Machine-learning estimates, not calculations

Task: estimate the ML-predicted r2SCAN+rVV10 result for a cubic LaPt2 (111)/cubic TbZn (111) junction.
Answer: interfacial work of separation 3.09 J/m^2

Q: What does ML-predicted r2SCAN+rVV10 give for an orthorhombic Ir2Si (001)/cubic KMgF3 (100) junction (remark: this method failed a lab check: work of separation)?
A: The interfacial work of separation is 0.57 J/m^2.